Machine-learning estimates, not calculations

{"compound": "VTc(100) [Pm-3m] grown on Cu2ZnGeTe4(001) [I-4]", "method": "estimated r2SCAN+rVV10", "remark": "this method failed a lab check: work of separation", "work of interfacial separation [J m-2]": 3.02}
{"compound": "Hf2Ge(211) [I4/mcm] grown on Ir(111) [Fm-3m]", "method": "estimated r2SCAN+rVV10", "work of interfacial separation [J m-2]": 4.95}
{"compound": "Cu6Sn5(100) [C2/c] grown on Pd3B(110) [Pnma]", "method": "estimated r2SCAN+rVV10", "work of interfacial separation [J m-2]": 2.6}
{"compound": "YSi2(001) [I41/amd] grown on ZnAs2(100) [P21/c]", "method": "estimated r2SCAN+rVV10", "remark": "this method failed a lab check: work of separation", "work of interfacial separation [J m-2]": 0.93}